{"compound": "I4Te3S(010) surface", "space_group": "P2/c", "method": "ML-r²SCAN+rVV10", "surface energy γ [J/m²]": 0.16}
{"compound": "Pt2Re(11-1) surface", "space_group": "C2", "method": "ML-r2SCAN", "surface energy γ [J/m²]": 2.35}
{"compound": "Ba16TiSn7S32(102) surface", "space_group": "I-4", "method": "ML-r²SCAN+rVV10", "surface energy γ [J/m²]": 0.63}
{"compound": "AgPt2O6(0001) surface", "space_group": "P-31m", "method": "ML-r2SCAN", "surface energy γ [J/m²]": 0.50}